Values estimated by a neural network for real and hypothetical materials:

Calculations on crystalline HfNbC2 on amorphous HfO2 with ML-DFT (r2SCAN) (remark: a learned potential made the glass) yield a rigid work of separation of 1.90 J m⁻².
With ML-DFT (r2SCAN), we obtain for the SiO₂/Ca₃Nb interface (remark: a learned potential made the glass) a rigid work of separation of 3.06 J m⁻².
With ML-DFT (r2SCAN), we obtain for the ZrO₂/Fe₃Lu interface (remark: a learned potential made the glass) a rigid work of separation of 3.52 J m⁻².
Calculations on GaPb on amorphous ZrO2 with ML-DFT (r2SCAN) (remark: a learned potential made the glass) yield a rigid work of separation of 0.36 J m⁻².
Calculations on the Al₂O₃/largely disordered Sr interface with ML-DFT (r2SCAN) (remark: a learned potential made the glass) yield a rigid work of separation of 2.88 J m⁻².
With ML-DFT (r2SCAN), we obtain for the ZrO₂/crystalline Ti₃GaN₄ interface (remark: a learned potential made the glass) a rigid work of separation of 1.99 J m⁻².
With ML-DFT (r2SCAN), we obtain for crystalline Hf3WN4 on amorphous Al2O3 (remark: a learned potential made the glass) a rigid work of separation of 1.05 J m⁻².
With ML-DFT (r2SCAN), we obtain for AuOs on amorphous ZrO2 (remark: a learned potential made the glass) a rigid work of separation of 0.65 J m⁻².
Calculations on largely disordered Mg3Nb on amorphous SiO2 with ML-DFT (r2SCAN) (remark: a learned potential made the glass) yield a rigid work of separation of 1.90 J m⁻².
With ML-DFT (r2SCAN), we obtain for the ZrO₂/crystalline Ta₃Zn interface, with 7 interfacial O atoms per nm² (remark: a learned potential made the glass) a rigid work of separation of 2.98 J m⁻².
With ML-DFT (r2SCAN), we obtain for the Al₂O₃/crystalline PdW interface, with 2 interfacial O atoms per nm² (remark: a learned potential made the glass) a rigid work of separation of 2.10 J m⁻².
With ML-DFT (r2SCAN), we obtain for the HfO₂/AuCu interface (remark: a learned potential made the glass) a rigid work of separation of 0.93 J m⁻².
Calculations on largely disordered Zn3Ca on amorphous HfSiO4 with ML-DFT (r2SCAN) (remark: a learned potential made the glass) yield a rigid work of separation of 2.04 J m⁻².
Calculations on the HfO₂/crystalline CuRh interface, with 2 interfacial O atoms per nm² with ML-DFT (r2SCAN) (remark: a learned potential made the glass) yield a rigid work of separation of 1.77 J m⁻².
Calculations on the HfSiO₄/largely disordered LuW interface, with 4.5 interfacial O atoms per nm² with ML-DFT (r2SCAN) (remark: a learned potential made the glass) yield a rigid work of separation of 3.04 J m⁻².
Calculations on the ZrO₂/crystalline TiC interface, with 2 interfacial O atoms per nm² with ML-DFT (r2SCAN) (remark: a learned potential made the glass) yield a rigid work of separation of 4.61 J m⁻².
Calculations on the ZrO₂/IrMo interface, with 7 interfacial O atoms per nm² with ML-DFT (r2SCAN) (remark: a learned potential made the glass) yield a rigid work of separation of 2.90 J m⁻².
With ML-DFT (r2SCAN), we obtain for the HfSiO₄/TcSi interface (remark: a learned potential made the glass) a rigid work of separation of 0.74 J m⁻².
With ML-DFT (r2SCAN), we obtain for the SiO₂/crystalline Ni₃Pt interface (remark: a learned potential made the glass) a rigid work of separation of 0.59 J m⁻².
Calculations on the ZrO₂/crystalline Al₃VC₄ interface, with 4.5 interfacial O atoms per nm² with ML-DFT (r2SCAN) (remark: a learned potential made the glass) yield a rigid work of separation of 3.85 J m⁻².
With ML-DFT (r2SCAN), we obtain for the Al₂O₃/crystalline TaVN₂ interface (remark: a learned potential made the glass) a rigid work of separation of 1.73 J m⁻².
With ML-DFT (r2SCAN), we obtain for the HfSiO₄/crystalline Rh₃NbN₄ interface, with 2 interfacial O atoms per nm² (remark: a learned potential made the glass) a rigid work of separation of 1.84 J m⁻².
With ML-DFT (r2SCAN), we obtain for the Al₂O₃/In₃Lu interface (remark: a learned potential made the glass) a rigid work of separation of 1.19 J m⁻².
With ML-DFT (r2SCAN), we obtain for the HfSiO₄/crystalline WN interface (remark: a learned potential made the glass) a rigid work of separation of 1.38 J m⁻².
With ML-DFT (r2SCAN), we obtain for the ZrO₂/BaSb interface (remark: a learned potential made the glass) a rigid work of separation of 1.67 J m⁻².
With ML-DFT (r2SCAN), we obtain for BiMg on amorphous Al2O3 (remark: a learned potential made the glass) a rigid work of separation of 1.32 J m⁻².
Calculations on the Al₂O₃/crystalline Ta₃Hf interface with ML-DFT (r2SCAN) (remark: a learned potential made the glass) yield a rigid work of separation of 3.49 J m⁻².
With ML-DFT (r2SCAN), we obtain for Fe3N on amorphous Al2O3 (remark: a learned potential made the glass) a rigid work of separation of 1.41 J m⁻².
Calculations on the HfSiO₄/crystalline AlV interface, with 7 interfacial O atoms per nm² with ML-DFT (r2SCAN) (remark: a learned potential made the glass) yield a rigid work of separation of 1.43 J m⁻².
With ML-DFT (r2SCAN), we obtain for the ZrO₂/largely disordered Al₃Lu interface (remark: a learned potential made the glass) a rigid work of separation of 2.86 J m⁻².
With ML-DFT (r2SCAN), we obtain for the Al₂O₃/crystalline Zr interface, with 4.5 interfacial O atoms per nm² (remark: a learned potential made the glass) a rigid work of separation of 2.85 J m⁻².
With ML-DFT (r2SCAN), we obtain for the Al₂O₃/crystalline NiW interface, with 2 interfacial O atoms per nm² (remark: a learned potential made the glass) a rigid work of separation of 2.30 J m⁻².